# A fitted model's guesses

- Sc$_{4}$Ge$_{3}$O$_{12}$ (P1, #1): ML-DFT (r2SCAN) elastic constant (C66) 80.2 GPa
- Sr$_{3}$BiF$_{12}$ (P$\bar{1}$, #2), (110) face: ML-DFT (r2SCAN) estimated gap at face 1.18 eV